Machine-learning estimates, not calculations

* Pd₂Ge(101̄0) on top of WN(0001): surrogate r²SCAN+rVV10 work of separation W_sep 4.38 J m-2
* Im-3m W(110) on Pnnm RuSb2(110): surrogate r²SCAN+rVV10 (remark: this method failed a lab check: work of separation) work of separation W_sep 2.82 J m-2
* Nb(100) on top of IrSi(101): surrogate r²SCAN+rVV10 work of separation W_sep 4.34 J m-2
* RuO₂(101) on top of Mo(110): surrogate r²SCAN+rVV10 work of separation W_sep 4.48 J m-2
* tetragonal YSi₂(101) on top of bcc W(110): surrogate r²SCAN+rVV10 work of separation W_sep 3.82 J m-2
* Lu(101̄1) on top of AgBr(111): surrogate r²SCAN+rVV10 (remark: this method failed a lab check: work of separation) work of separation W_sep 2.5 J m-2
* RuB₂(110) on top of ZrTe₃(101̄): surrogate r²SCAN+rVV10 work of separation W_sep 1.53 J m-2
* NbFeSb(110) on top of ZnSnAs₂(110): surrogate r²SCAN+rVV10 work of separation W_sep 2.41 J m-2
* ZrTe₃(001) on top of Sc₂O₃(110): surrogate r²SCAN+rVV10 (remark: this method failed a lab check: work of separation) work of separation W_sep 0.46 J m-2
* Ti₂N(111) on top of Pt(110): surrogate r²SCAN+rVV10 work of separation W_sep 5.67 J m-2
* Ti₃SiC₂(0001) on top of NdMg₂(111): surrogate r²SCAN+rVV10 work of separation W_sep 3.3 J m-2
* Pm-3m LuMg(110) on I4/m Zr5Te4(110): surrogate r²SCAN+rVV10 work of separation W_sep 1.61 J m-2
* Au(110) on top of InS(101): surrogate r²SCAN+rVV10 (remark: this method failed a lab check: work of separation) work of separation W_sep 1.16 J m-2
* Pnma Sr2Sn(100) on Fm-3m Cs2ZrCl6(100): surrogate r²SCAN+rVV10 work of separation W_sep 0.27 J m-2
* As(0001) on top of MoSi₂(001): surrogate r²SCAN+rVV10 work of separation W_sep 0.97 J m-2
* Fm-3m Yb(110) on Fd-3m LaRu2(100): surrogate r²SCAN+rVV10 work of separation W_sep 2.41 J m-2
* Ti₃Se₄(101̄0) on top of Al₂TiO₅(010): surrogate r²SCAN+rVV10 (remark: this method failed a lab check: work of separation) work of separation W_sep 1.35 J m-2
* Ba(110) on a TiO₂(110) (rutile structure) substrate: surrogate r²SCAN+rVV10 (remark: this method failed a lab check: a work of adhesion's change between two substrates) work of separation W_sep 2.01 J m-2
* Bi(0001) on a SiC(110) (zinc blende structure) substrate: surrogate r²SCAN+rVV10 (remark: this method failed its lab check) work of separation W_sep 1.21 J m-2
* Ni₃B(011) on top of tetragonal MoO₂(100): surrogate r²SCAN+rVV10 work of separation W_sep 1.72 J m-2
* Cu(110) on top of rhombohedral Ga₂O₃(011̄2): surrogate r²SCAN+rVV10 (remark: this method failed a lab check: work of separation) work of separation W_sep 1.45 J m-2
* NiS(112̄0) on top of TiIr₃(111): surrogate r²SCAN+rVV10 work of separation W_sep 2.78 J m-2
* Ni₂Ge(100) on top of hexagonal NbN(101̄1): surrogate r²SCAN+rVV10 work of separation W_sep 3.74 J m-2
* Ni₃Ge(100) on top of InTaO₄(110): surrogate r²SCAN+rVV10 (remark: this method failed a lab check: work of separation) work of separation W_sep 1.96 J m-2